Machine-learning estimates, not calculations

[ML-predicted r²SCAN+rVV10] α2-Ti3Al (10-10)/tetragonal FePt (001): ideal work of separation = 5.24 J/m2
[ML-predicted r²SCAN+rVV10] Fm-3m Co(111) on Fm-3m HgF2(111) (remark: this method failed a lab check: work of separation): ideal work of separation = 2.25 J/m2
[ML-predicted r²SCAN+rVV10] orthorhombic Cu2SnTe3 (121)/hexagonal Re (0001): ideal work of separation = 2.24 J/m2
[ML-predicted r²SCAN+rVV10] orthorhombic HfSi (210)/orthorhombic MgTi2O5 (110) (remark: this method failed a lab check: work of separation): ideal work of separation = 1.32 J/m2
[ML-predicted r²SCAN+rVV10] Zr-ended Zr2SnC (0001)–Pb (001) interface (remark: this method has passed no lab check, and failed one on pairs that react): ideal work of separation = 2.54 J/m2
[ML-predicted r²SCAN+rVV10] Cmcm Pd3S(110) on Pnma CaTiO3(100) (remark: this method failed a lab check: work of separation): ideal work of separation = 0.69 J/m2
[ML-predicted r²SCAN+rVV10] cubic NaCl (110)/spinel Co3O4 (110): ideal work of separation = 0.89 J/m2
[ML-predicted r²SCAN+rVV10] P63/mmc MoS2(0001) on Pnma NdRhO3(011): ideal work of separation = 0.72 J/m2
[ML-predicted r²SCAN+rVV10] B2 TiTc (100)/monoclinic HfZrO4 (001) [ferroelectric hafnia (100)] (remark: this method failed a lab check: work of separation): ideal work of separation = 2.08 J/m2
[ML-predicted r²SCAN+rVV10] Fm-3m HfN(100) on C2/m Ni3Sn4(20-1): ideal work of separation = 1.99 J/m2
[ML-predicted r²SCAN+rVV10] BeAl2O4 (100)–CuAu (101) interface (remark: this method failed a lab check: a work of adhesion's change between two substrates): ideal work of separation = 1.34 J/m2
[ML-predicted r²SCAN+rVV10] Pbam Ti9Se2(100) on C2/c NdNbO4(22-1) (remark: this method failed a lab check: work of separation): ideal work of separation = 2.47 J/m2